# Machine-learning estimates for materials that may not exist (not simulated directly)

Ti2FeIr [P4/mmm]; ML-r²SCAN; ΔE_f -0.6 eV per atom